Estimated by a model fitted to DFT

According to ML-estimated HSE06, B at a site normally held by Si and N at a site normally held by Si on neighbouring sites in 4H-SiC has a binding energy for B_Si(-1) + N_Si(0) → B_Si–N_Si(-1) of 0.27 eV.

At the ML-predicted HSE06 level, an O_Hf substitution next to tellurium replacing an oxygen atom in HfO2 (Pca21) (remark: shallow levels aren't counted) shows a thermodynamic charge transition level (-1/-2) from the valence band of 3.28 eV.